Surrogate-model predictions

With ML-predicted r2SCAN+rVV10, we obtain for NbGa3 (112) with a PrMg (100) overlayer a work of separation of 2.41 J m⁻². With ML-predicted r2SCAN+rVV10, we obtain for NiMnSb (100) with a TaN (11-20) [P-62m] overlayer a work of separation of 2.64 J m⁻². Calculations on Ir (100) with a SrPd5 (0001) overlayer with ML-predicted r2SCAN+rVV10 yield a work of separation of 4.7 J m⁻². Calculations on Pm-3m LuMg(100) on Pm-3m BaMoO3(100) with ML-predicted r2SCAN+rVV10 yield a work of separation of 3.16 J m⁻². Calculations on P6/mmm LaCu2(0001) on P63/mmc SrCuAs(0001) with ML-predicted r2SCAN+rVV10 (remark: this method failed a lab check: work of separation) yield a work of separation of 1.17 J m⁻². With ML-predicted r2SCAN+rVV10, we obtain for an Al (001)/CdF2 (110) (fluorite structure) stack (remark: this method failed a lab check: a work of adhesion's change between two substrates) a work of separation of 1.25 J m⁻². Calculations on P63/mmc Zn(0001) on Cmmm BiTi8O7(010) with ML-predicted r2SCAN+rVV10 yield a work of separation of 1.13 J m⁻². Calculations on Ru2Si (001) with a ScAs (100) overlayer with ML-predicted r2SCAN+rVV10 yield a work of separation of 2.21 J m⁻². With ML-predicted r2SCAN+rVV10, we obtain for Fm-3m BaO(100) on Fm-3m ZrO2(110) a work of separation of 1.44 J m⁻². Calculations on Th3N4 (01-15) with a MoO3 (100) overlayer with ML-predicted r2SCAN+rVV10 yield a work of separation of 1.57 J m⁻². Calculations on Pm-3m TmIn3(111) on Fm-3m Cs2TeBr6(111) with ML-predicted r2SCAN+rVV10 (remark: this method failed a lab check: work of separation) yield a work of separation of 0.74 J m⁻². With ML-predicted r2SCAN+rVV10, we obtain for LuMg (111) with a Gd2BiO2 (001) overlayer a work of separation of 2.59 J m⁻². With ML-predicted r2SCAN+rVV10, we obtain for ZrRh3 (111) with a Nb2AlC (0001) overlayer a work of separation of 5.1 J m⁻². With ML-predicted r2SCAN+rVV10, we obtain for a Sr (111)/NaTaO3 (010) (orthorhombic perovskite structure) stack (remark: this method failed a lab check: a work of adhesion's change between two substrates) a work of separation of 0.96 J m⁻². With ML-predicted r2SCAN+rVV10, we obtain for a Ti (0001)/Ca-terminated CaSnO3 (010) (orthorhombic perovskite structure) stack (remark: this method failed a lab check: a work of adhesion's change between two substrates) a work of separation of 2.09 J m⁻². With ML-predicted r2SCAN+rVV10, we obtain for SnSe (100) [Pnma] with a trigonal GeO2 (10-10) overlayer a work of separation of 1.02 J m⁻². With ML-predicted r2SCAN+rVV10, we obtain for Pm-3m ScPt3(111) on Fm-3m Co(100) a work of separation of 4.08 J m⁻². With ML-predicted r2SCAN+rVV10, we obtain for CsICl2 (01-12) with a BaPbO3 (110) overlayer a work of separation of 0.27 J m⁻². Calculations on Nb3Pt (111) with an Au (111) overlayer with ML-predicted r2SCAN+rVV10 yield a work of separation of 3.61 J m⁻². Calculations on A15 W (111) with a NiB (010) overlayer with ML-predicted r2SCAN+rVV10 yield a work of separation of 4.68 J m⁻². With ML-predicted r2SCAN+rVV10, we obtain for a Bi (0001)/Si-terminated Mo5Si3 (110) (W5Si3 structure) stack (remark: this method has passed no lab check, and failed one on pairs that react) a work of separation of 0.8 J m⁻². With ML-predicted r2SCAN+rVV10, we obtain for CaSnF6 (01-12) with a Sb2AsS2 (20-1) overlayer a work of separation of 0.26 J m⁻². Calculations on TiAl (001) with a NdPt2 (111) overlayer with ML-predicted r2SCAN+rVV10 yield a work of separation of 3.89 J m⁻². With ML-predicted r2SCAN+rVV10, we obtain for Al4C3 (0001) with a Nb2Se (001) overlayer (remark: this method failed a lab check: work of separation) a work of separation of 0.75 J m⁻². With ML-predicted r2SCAN+rVV10, we obtain for DyH2 (110) with a Pd3S (001) overlayer a work of separation of 3.07 J m⁻². With ML-predicted r2SCAN+rVV10, we obtain for orthorhombic CaSnO3 (010) with a LaTaO4 (100) overlayer a work of separation of 1.36 J m⁻². Calculations on Im-3m Mo(100) on P63/mmc WSe2(0001) with ML-predicted r2SCAN+rVV10 (remark: this method failed a lab check: work of separation) yield a work of separation of 1.34 J m⁻². Calculations on CsAgO (110) with a Ti3AlC2 (0001) overlayer with ML-predicted r2SCAN+rVV10 (remark: this method failed a lab check: work of separation) yield a work of separation of 3.3 J m⁻². Calculations on Cu3Au (100) with a WN (10-10) overlayer with ML-predicted r2SCAN+rVV10 yield a work of separation of 2.58 J m⁻². Calculations on NaF (100) with a MgAg (111) overlayer with ML-predicted r2SCAN+rVV10 (remark: this method failed a lab check: work of separation) yield a work of separation of 0.53 J m⁻². Calculations on YIr2 (110) with a Mo2C (010) overlayer with ML-predicted r2SCAN+rVV10 yield a work of separation of 4.22 J m⁻². With ML-predicted r2SCAN+rVV10, we obtain for a Na (110)/Ga2O3 (100) (β-gallia structure) stack (remark: this method failed a lab check: a work of adhesion's change between two substrates) a work of separation of 0.8 J m⁻².